Estimates, from a fitted model

For each compound: ML-estimated volume per atom [Å³ per atom]; ML-estimated enthalpy of formation [eV/atom]
SeH2NaI5, 32 -0.36
Rb3Fe2O4, 18.8 -1.69
Rh2CrGe12, 17.1 -0.15
SrZrGeO5, 14.0 -3.08
Cs6Ag4BrO5F, 27 -1.23
Rh2CuAs3, 15.9 -0.39
FeH18I10F5, 19.6 -0.68
SrLa2CuS5 [P4/mbm, tetragonal], 23 -2.03
ZrS2I2, 30 -1.09
H15CoCl3N5, 9.8 -0.48
NaY, 36 0.06
K2LiAg3C6N6, 20 0.04
NaMnAs0.9N0.1, 20 -0.53
K2SCrCl6, 26 -1.49
MnCu2H4Sc2O8, 9.5 -1.99
Br2LiPt, 23 -0.96
Tb5.2Nd0.8ReO12, 13.8 -3.45
AlH9C3, 10.1 -0.14
H2C6I2TeCl, 19.7 0.20
Li2Zr, 21 0.05
Li3Ca2IrO6, 10.5 -2.25
Nd4Mn2Cd0.98Ge0.9Si3.1, 22 -0.70
ZnPH15C6N3F6, 9.4 -0.76
TeOF5, 15.4 -1.78
Sr4Ti1.65Pt1.35O10, 12.9 -2.75
Ca4ZnB4H6C2O18 [C2/m, monoclinic], 9.9 -2.27
MnVP, 12.3 -0.75
La4CeAsRh6, 21 -0.87
Rb2SbF6, 17.7 -2.71
CoSeCl7, 27 -0.60
LiH4CAsO3, 10.7 -0.98
RbC8I3N5.52O0.48, 21 0.25